Neural-network predictions for possibly hypothetical materials (not first-principles results)

* NbGeCl₆ (P3̄1m): ML-r2SCAN+U+rVV10 shifted to the HSE06 gap optical birefringence (λ → ∞) 0.267
* Ce3AlS6 (Cmc21): ML-r2SCAN shifted to the HSE06 gap optical birefringence (λ → ∞) 0.037
* LiMgSb (P6₃/mmc): ML-r2SCAN+rVV10 shifted to the HSE06 gap optical birefringence (λ → ∞) 0.090
* Bi₆CaO₇(PO₄)₂ (C2): ML-r2SCAN shifted to the HSE06 gap + SOC optical birefringence (λ → ∞) 0.071
* Mn₃O₂(BO₃) (Pbam): ML-r2SCAN+U shifted to the HSE06 gap optical birefringence (λ → ∞) 0.38
* Li₄H₆Se₁₁NaO₂ (C2/c): ML-r2SCAN+rVV10 shifted to the HSE06 gap optical birefringence (λ → ∞) 0.39
* CsIrAuF₁₀ (C2): ML-r2SCAN shifted to the HSE06 gap optical birefringence (λ → ∞) 0.090
* Pb₂Lu₂O₅ (Ima2): ML-r2SCAN shifted to the HSE06 gap optical birefringence (λ → ∞) 0.050
* C₁₀H₂₄Br₆Ir₂P₂ (P1̄): ML-r2SCAN+rVV10 shifted to the HSE06 gap optical birefringence (λ → ∞) 0.104
* Na₄VN₃ (Ibca): ML-r2SCAN shifted to the HSE06 gap optical birefringence (λ → ∞) 0.156
* Li₂BeSnSe₄ (I4̄): ML-r2SCAN shifted to the HSE06 gap optical birefringence (λ → ∞) 0.027
* NaInSeS (R3m): ML-r2SCAN shifted to the HSE06 gap optical birefringence (λ → ∞) 0.150